Machine-learning estimates for real and hypothetical materials (not first-principles results)

ML-r²SCAN run on Ba3SrTi12N16 (space group P1) finished: predicted VBM–CBM gap = 0.0 eV
ML-r²SCAN run on SrCo2I3Cl3 (space group R3m) finished: predicted VBM–CBM gap = 1.1 eV
ML-r²SCAN run on Ce5Sr3Nb4W4O24 (space group C2) finished: predicted VBM–CBM gap = 0.0 eV
ML-r²SCAN run on K2Ti2TeS6 (space group P21) finished: predicted VBM–CBM gap = 1.1 eV
ML-r²SCAN+U run on Ra2SrMoS6 (space group I4/m) finished: predicted VBM–CBM gap = 0.6 eV
ML-r²SCAN run on Ga8C (space group C2) finished: predicted VBM–CBM gap = 0.0 eV
ML-r²SCAN run on SrLa2MgAg7Sn2 (space group Pc) finished: predicted VBM–CBM gap = 0.0 eV
ML-r²SCAN+U+rVV10 run on Cs4PuNiHg2Br14 (space group P3) finished: predicted VBM–CBM gap = 1.0 eV
ML-r²SCAN run on AgSnSbTe3 (space group P3m1) finished: predicted VBM–CBM gap = 0.2 eV
ML-r²SCAN run on La36TaW5O72 (space group P-1) finished: predicted VBM–CBM gap = 0.0 eV
ML-r²SCAN run on Ca8AuSn2 (space group C2/m) finished: predicted VBM–CBM gap = 0.0 eV
ML-r²SCAN run on MgSi5 (space group P4/nmm) finished: predicted VBM–CBM gap = 0.0 eV